Properties predicted by machine learning for possibly hypothetical materials (not first-principles results).

Formula & Symmetry & Functional & Static relative permittivity \\
\hline
Hg5Zn7S12 & I-4 & ML-r2SCANh & 12.3 \\
C4H8Br2GeO2 & C2/c & ML-r2SCAN and r2SCAN+rVV10 & 5.80 \\
Sr18PdTi8O36 & #12 & ML-r2SCAN & 56.8 \\
Ca5MgO6 & C2/m & ML-r2SCAN & 17.3 \\
LiVPO4 & #63 & ML-r2SCAN+U & 7.3 \\
Sr3Cu3Co4O12 & #140 & ML-r2SCAN and HSE06 & 13.3 \\
Sr3La2Si2P2O15 & #146 & ML-r2SCAN & 14.0 \\
Na2W2O7 & P-1 & ML-r2SCAN & 9.7 \\
K4TiCd5O9 & #155 & ML-r2SCAN & 12.8 \\
CuZr2N3 & #187 & ML-r2SCAN & 36.1 \\
Mg3Cd9Te8S4 & P2/c & ML-HSEsol & 9.4 \\
CsNiF3 & #166 & ML-r2SCAN+U and HSE06 & 5.93 \\
CaBi2F8 & C2/m & ML-r2SCAN & 22.8 \\
KSe3 & P-3 & ML-r2SCAN and r2SCAN+rVV10 & 9.5 \\
CdSnO3 & #148 & ML-r2SCAN & 11.8 \\
CdGa2S4 & #82 & ML-r2SCAN and r2SCAN+rVV10 & 8.6 \\